melt-quenched amorphous Ga0.6Ge0.21Zr0.19O1.7 | ML-r2SCAN (remark: a learned potential made the glass) | static relative permittivity: 12
Si with an amorphous Mg2Y2O5 overlayer | ML-r2SCAN with hybrid band edges (remark: a learned potential made the glass; this method failed a lab check) | conduction-band offset ΔE_c (Mg2Y2O5 minus Si): 1.6 eV
melt-quenched amorphous Sc0.37Si0.36Sr0.27O1.545 | an ML model of a learned potential | mass density: 3.5 g cm⁻³
PdGeS3 in C2/m, As on S's site | ML-r2SCAN+rVV10 with HSE06 band edges (remark: further charges may be stable) | (+/0) donor level above the valence band: 0.7 eV